Crystal  Space group  System  Theory  Ionization energy [eV]
C10H7Cl2NO (0 0 1)  P-1  -  ML-r²SCAN  5.62
Ca3UO6  R-3  (21-34) surface  ML-r²SCAN+rVV10  4.42
LaYAlGaO6 (0 1 0)  Pna21  -  ML-r²SCAN  6.23
NaMnVO4 (0 0 1)  Cmcm  -  ML-r²SCAN+U  5.17